These calculated values have been blurred a little, so none is exact

We ran approximate hybrid DFT (HSE06) on the Sr<sub>Hf</sub>–Li<sub>i</sub> center in monoclinic hafnium dioxide (remark: the host may rearrange around Sr_Hf(0)) and found that its E<sub>bind</sub> (energy cost of separating the pair) for neutral defects is 4.62 eV.